Estimates for ideal, clean interfaces

Task: estimate the ML-predicted r2SCAN+rVV10 result for VIr₃(110) [Pm3̄m] with a W(110) [Im3̄m] overlayer.
Answer: work of separation 5.83 J/m²

Task: estimate the ML-predicted r2SCAN+rVV10 result for AgMg(110)/Ta-terminated Ta₂N(101̄1) (remark: this method has passed no lab check, and failed one on pairs that react).
Answer: work of separation 2.95 J/m²